Estimates for ideal, clean interfaces

Within estimated r²SCAN+rVV10, Cmcm Pd3S(111) on I4/mmm TiH2(101) is found to have a work of separation of 2.6 J/m2. rhombohedral CuGaO2(01-12) covered by face-centered cubic Ag(110) was studied in estimated r²SCAN+rVV10 (remark: this method failed a lab check: work of separation), where its work of separation equals 1 J/m2. P-6m2 NbN(10-10) on Pm-3m CoGa(111) was studied in estimated r²SCAN+rVV10, where its work of separation equals 3 J/m2. cubic BaMoO3(100) covered by orthorhombic IrSi(011) was studied in estimated r²SCAN+rVV10, where its work of separation equals 2.1 J/m2.